According to ML-PBEsol, cubic HfZn4Pd [F-43m] has a shear modulus of 65 GPa. At the ML-r²SCAN level, Zr3Ti2Mn3 [P6mm] shows a shear modulus of 44.5 GPa.